ML-r²SCAN and r²SCAN+rVV10 gives Tl3AsS3 (R3m) an ionic contribution to the dielectric constant of 13.6.

ML-r²SCAN with HSE06 band edges gives N on O's site in Sr2In2O5 (Ima2) (in the growth that favours it most) (remark: further charges may be stable) a defect formation energy at the valence band maximum (q = +2) of 2.54 eV.

ML-r²SCAN+rVV10 predicts that Nb3Te4 (C2/m) has an ε_2 at 633 nm of 13.3.

ML-r²SCAN shifted to the HSE06 gap gives SrSe2B28 (P1) a predicted optical absorption onset relative to E_g of 0.700 eV.

ML-r²SCAN+rVV10 shifted to the HSE06 gap gives CsBP2Se7 (C2) an E_onset (direct absorption, α = 10/μm) of 2.86 eV.

ML-r²SCAN shifted to the HSE06 gap with spin–orbit coupling gives Ca3PbH2 (Cmcm) a RI (long-wavelength limit) of 3.83.

ML-DFT (r2SCAN) gives Ti2CrGa3Ni19 (P4mm) a solar absorptivity of the opaque material of 33.2 %.

ML-hybrid DFT (HSE06) gives the (11-1) surface of AlTaO4 (C2/c) (from the bulk band edges) an EA of 2.73 eV.

ML-DFT (r2SCAN) predicts that RbHf6Ta6Si3Sb6Cl6 (P-62m) has a density of states at the Fermi level of 0.308 per eV per atom.

ML-DFT (r2SCAN) gives RaVOF5 (P4_2/nmc) a universal elastic anisotropy index of 1.48.

ML-DFT (r2SCAN) predicts that Ti6Ni7 (P6/mmm) has a reflectance at a wavelength of 633 nm of 61.9 %.

ML-r²SCAN+rVV10 and r²SCAN predicts that portlandite calcium dihydroxide has an integrated molar absorption coefficient of the strongest IR band of 838 km/mol.

ML-r²SCAN+rVV10 gives Ba3PN (Pnma) a highest phonon frequency ω_max of 383 cm⁻¹.

ML-DFT (r2SCAN) gives ScPd6AuO2 (P1) a DOS at the Fermi level of 0.374 per eV per atom.

ML-DFT (r2SCAN) gives Te8Ni2Zn (C2/m) a predicted band-gap energy (incl. SOC) of 0.00 eV.

ML-r²SCAN+rVV10 predicts that Cu3O2(SbAl6) (C2/m) has a B of 104 GPa.